Estimates, from a fitted model

For each compound: ML-estimated fundamental band gap [eV]; ML-estimated optical dielectric constant
Lu₂CdO₄ is 4.0 3.85
Sr₃CuPdO₆ is 1.5 4.69
Li₂MgGeS₄ is 3.4 4.20
KYS₀.₆Te₁.₄O₆ is 4.2 3.20
Na₁.₅Li₀.₅Pd₃S₄ is 1.3 8.6
Sr₃Hf₂O₇ is 5.6 3.81
PbSbS2Br is 1.8 9.2
Li₇C₃SN₂O₄ is 4.1 2.87